CaGe3Al2 (No. 191) | ML-r²SCAN | estimated band gap: 0.0 eV
TiY2RaO6 (No. 63) | ML-r²SCAN | estimated band gap: 3.8 eV
PtRhBa6 (No. 148) | ML-r²SCAN | estimated band gap: 0.0 eV
Ru4Sc3Tb9C16 (No. 119) | ML-r²SCAN (remark: 4f levels left out) | estimated band gap: 0.0 eV
Ba2Sc2Al3RuPt4 (P1) | ML-r²SCAN | estimated band gap: 0.0 eV
Ga2BaGe2As2 (No. 194) | ML-r2SCAN+rVV10 | estimated band gap: 0.0 eV
Nb21Sb14TeC7 (No. 99) | ML-r2SCAN+rVV10 | estimated band gap: 0.0 eV
ZnBaGe (No. 160) | ML-r2SCAN+D4 | estimated band gap: 0.0 eV